Ni7CuVSeO19 (P-1) by ML-r2SCANh -> magnetisation 0.079 T